Machine-learning estimates, not calculations

1. NbSe2(0001) on a ZnTe(110) substrate: surrogate r²SCAN+rVV10 (remark: this method failed a lab check: work of separation) separation work 0.2 J/m^2
2. TiB2(10-12) on a cubic CsPbBr3(100) substrate: surrogate r²SCAN+rVV10 (remark: this method failed a lab check: work of separation) separation work 1.8 J/m^2
3. LaSn3(100) on a trigonal SiO2(01-11) substrate: surrogate r²SCAN+rVV10 (remark: this method failed a lab check: work of separation) separation work 1.6 J/m^2
4. Ni2Ge(001) on an Al(111) substrate: surrogate r²SCAN+rVV10 separation work 3.9 J/m^2